Tl₂TcBr₂Cl₄ in I4/mmm, no. 139; ML-HSE; predicted Eg 2.66 eV
glassy Zr₀.₆₂Sr₀.₂₂Al₀.₁₁La₀.₀₅O₀.₈₈₆N₀.₅₄₃; ML-r2SCAN+rVV10 (remark: a learned potential made the glass); gravimetric density 5.02 g/cm3